Estimates for ideal, clean interfaces

estimated r2SCAN+rVV10 predicts that P-6m2 MoP(10-11) on C2/m BaBiO3(010) (remark: this method failed a lab check: work of separation) has a work of separation (WoS) of 2.68 J m⁻². estimated r2SCAN+rVV10 predicts that Fm-3m Rb2TeCl6(110) on Fm-3m Cs2PbCl6(110) has a work of separation (WoS) of 0.31 J m⁻². estimated r2SCAN+rVV10 gives Cu$_{3}$Al(100) (Pmmn) grown on BaMg$_{2}$As$_{2}$(0001) (P$\bar{3}$m1) (remark: this method failed a lab check: work of separation) a work of separation (WoS) of 1.17 J m⁻². estimated r2SCAN+rVV10 gives Fm-3m Rh(111) on Fm-3m CsF(110) (remark: this method failed a lab check: work of separation) a work of separation (WoS) of 0.58 J m⁻². estimated r2SCAN+rVV10 predicts that Nb$_{3}$Au(100) (Pm$\bar{3}$n) grown on ZrW$_{2}$(110) (Fd$\bar{3}$m) has a work of separation (WoS) of 4.99 J m⁻². estimated r2SCAN+rVV10 gives BiOI(001) (P4/nmm) grown on HfPdSn(100) (F$\bar{4}$3m) a work of separation (WoS) of 0.7 J m⁻². estimated r2SCAN+rVV10 gives In(101) on Pd2Si(11−21) (Fe2P structure) (remark: this method has passed no lab check, and failed one on pairs that react) an interfacial cleavage energy of 1.82 J m⁻². estimated r2SCAN+rVV10 predicts that AgMg(110) on orthorhombic perovskite-type LaGaO$_{3}$(120) (remark: this method failed a lab check: a work of adhesion's change between two substrates) has an interfacial cleavage energy of 1.27 J m⁻².